# Neural-network predictions for possibly hypothetical materials

Calculations on the V_S defect in PuSc3Na3S8 in R-3m (growth conditions most conducive to defect formation) with ML-r2SCAN+rVV10 with HSE06 band edges (remark: further charges may be stable) yield a formation energy with the Fermi level at midgap of 0.85 eV.

With an ML model of the study of a defect (r2SCAN+rVV10, against HSE06's band edges), we obtain for the Be_Sr defect in SnSrSb2 in I-42d (remark: further charges may be stable) an energy of formation of the defect with the Fermi energy at the gap centre, in the growth limit that favours it of 1.39 eV.

Calculations on the ZrO2–MnCa interface with ML-r2SCAN (remark: a learned potential made the glass) yield an unrelaxed work of separation of 3.11 J m-2.

With ML-HSE06, we obtain for AgCdNb2PrSe4S2 in C2221 (remark: 4f levels left out) a predicted E_gap of 0.84 eV.

With ML-r2SCAN+rVV10 with HSE06 band edges, we obtain for single-layer ZrNCl contacted by 1T-TaSe2 (remark: this method failed a lab check) an electron injection barrier of 0.43 eV.

With ML-r2SCAN, we obtain for Mg2RbF5 in C2 an elastic shear modulus of 33.7 GPa.

With ML-r2SCAN+rVV10, we obtain for amorphous Ge21As20Se59 (remark: a learned potential made the glass) an E_form of -0.12 eV/atom.

With ML-r2SCAN+rVV10, we obtain for the (0001) surface of Bi2S3 in R-3m a valence band maximum below the vacuum level of 6.55 eV.

Calculations on the Sr_Tm defect in Tm2BaO4 in Cmcm with an ML model of the study of a defect (r2SCAN, against HSE06's band edges, with one trapped carrier's self-interaction removed) (remark: further charges may be stable) yield an energy of formation of the defect with the Fermi energy at the gap centre, in the growth limit that favours it of 0.08 eV.

With ML-r2SCAN, we obtain for Ga4HgSb4Te(130) surface in I-4 a surface energy γ of 0.47 J m-2.

With ML-HSE06, we obtain for amorphous Ge18As17S65 (remark: a learned potential made the glass) a predicted E_gap (excl. tail states) of 3.01 eV.

Calculations on the NiAs2/AlN (000-1) interface with ML-r2SCAN yield an areal energy density of the interface of 2.20 J m-2.

Calculations on amorphous Zr0.8Ge0.2O2 on monolayer WS2 with ML-r2SCAN with hybrid band edges (remark: a learned potential made the glass; this method failed a lab check) yield a CBO (insulator − the semiconductor) of 1.37 eV.

Calculations on Ge2MoO7 in P3121 with ML-r2SCAN yield a K_0 of 33.3 GPa.

With an ML model of the study of adsorption in HSE06 (starting from r2SCAN+rVV10's structures), we obtain for AgAsSe2(-113) surface in C2/c a ΔE_O* (HSE06) of 1.90 eV.

With ML-r2SCAN+rVV10, we obtain for amorphous 55.4Ta2O5·23.2Ga2O3·21.4HfO2 (remark: a learned potential made the glass) a modulus of elasticity in tension of 96 GPa.